| crystal | symmetry | functional | conduction band spin splitting parameter α_c [eV Å] |
|---|---|---|---|
| Rb2KAsBr6 | Fm-3m | ML-r2SCAN with spin–orbit coupling | 0.0000 |
| C2CsHgNaO6 | P1, No. 1 | ML-r2SCAN with spin–orbit coupling | 0.0733 |
| Ba4O6Pt | R-3c, No. 167 | ML-r2SCAN with spin–orbit coupling | 0.0000 |
| SrTe4Y2 | Pnma, No. 62 | ML-r2SCAN with spin–orbit coupling | 0.0000 |